# ML estimates for materials that may not exist (not simulated directly)

Q: What does ML-r2SCAN+rVV10 with HSE06 band edges give for Al(111) on an AlF3(11−20) (rhombohedral trifluoride type) substrate?
A: The n-type SBH is 1.4 eV.

Q: What does ML-r2SCAN+rVV10 with HSE06 band edges give for Pd(001) on a WO3(−101) (monoclinic tungsten trioxide type) substrate?
A: The n-type SBH is 0.1 eV.

Q: What does ML-r2SCAN+rVV10 with HSE06 band edges give for Bi(0001) on a La-terminated La2SiO5(010) (X1 oxyorthosilicate type) substrate?
A: The n-type SBH is 2.9 eV.

Task: estimate the ML-r2SCAN+rVV10 with HSE06 band edges result for In(101) on a Zr-terminated SrZrO3(101) (orthorhombic perovskite type) substrate.
Answer: n-type SBH 1.6 eV

Task: estimate the ML-r2SCAN+rVV10 with HSE06 band edges result for Ir(001) on Sc2Si2O7(110) (thortveitite structure).
Answer: n-type SBH 2.5 eV

Q: What does ML-r2SCAN+rVV10 with HSE06 band edges give for Ta(110) on a WO3(001) (monoclinic tungsten trioxide type) substrate?
A: The n-type SBH is 0.0 eV.

Task: estimate the ML-r2SCAN+rVV10 with HSE06 band edges result for Cd(0001) on LaGaO3(120) (orthorhombic perovskite structure).
Answer: n-type SBH 2.0 eV

Q: What does ML-r2SCAN+rVV10 with HSE06 band edges give for Cd(0001) on a SrF2(111) (fluorite type) substrate?
A: The n-type SBH is 3.2 eV.

Q: What does ML-r2SCAN+rVV10 with HSE06 band edges give for Be(0001) on a C(110) (diamond structure) substrate?
A: The n-type SBH is 4.1 eV.

Task: estimate the ML-r2SCAN+rVV10 with HSE06 band edges result for Sb(0001) on a PbWO4(001) (scheelite type) substrate.
Answer: n-type SBH 1.2 eV

Q: What does ML-r2SCAN+rVV10 with HSE06 band edges give for TiAl(101) on a HfSiO4(100) (zircon type) substrate?
A: The n-type SBH is 2.3 eV.

Task: estimate the ML-r2SCAN+rVV10 with HSE06 band edges result for Au(001) on an AlF3(11−20) (rhombohedral trifluoride type) substrate.
Answer: n-type SBH 2.0 eV

Q: What does ML-r2SCAN+rVV10 with HSE06 band edges give for Cu(001) on a CaZrO3(001) (orthorhombic perovskite type) substrate?
A: The n-type SBH is 1.8 eV.

Q: What does ML-r2SCAN+rVV10 with HSE06 band edges give for Pd(111) on a Li2SiO3(100) (lithium metasilicate type) substrate?
A: The n-type SBH is 4.0 eV.

Task: estimate the ML-r2SCAN+rVV10 with HSE06 band edges result for TiAl(101) on a ThO2(111) (fluorite type) substrate.
Answer: n-type SBH 1.7 eV

Task: estimate the ML-r2SCAN+rVV10 with HSE06 band edges result for Ni(111) on a LiYF4(112) (scheelite type) substrate.
Answer: n-type SBH 4.2 eV

Q: What does ML-r2SCAN+rVV10 with HSE06 band edges give for Ca(111) on an YF3(111) (β-YF3 type) substrate?
A: The n-type SBH is 2.4 eV.

Q: What does ML-r2SCAN+rVV10 with HSE06 band edges give for Ta(110) on a BaWO4(101) (scheelite type) substrate?
A: The n-type SBH is 1.3 eV.

Task: estimate the ML-r2SCAN+rVV10 with HSE06 band edges result for TiN(001) on a Sr-terminated SrSnO3(010) (orthorhombic perovskite type) substrate.
Answer: n-type SBH -0.4 eV

Q: What does ML-r2SCAN+rVV10 with HSE06 band edges give for Na(110) on a SiO2(0001) (quartz structure) substrate?
A: The n-type SBH is 0.8 eV.

Task: estimate the ML-r2SCAN+rVV10 with HSE06 band edges result for In(101) on a Ti-terminated CaTiO3(010) (orthorhombic perovskite type) substrate.
Answer: n-type SBH 0.3 eV

Task: estimate the ML-r2SCAN+rVV10 with HSE06 band edges result for Ni(111) on a ScPO4(100) (zircon type) substrate.
Answer: n-type SBH 2.2 eV

Task: estimate the ML-r2SCAN+rVV10 with HSE06 band edges result for Au(111) on a Ta2O5(100) (B-type pentoxide type) substrate.
Answer: n-type SBH 0.9 eV

Task: estimate the ML-r2SCAN+rVV10 with HSE06 band edges result for CuZn(110) on a LiAlO2(100) (γ-LiAlO2 type) substrate.
Answer: n-type SBH 2.6 eV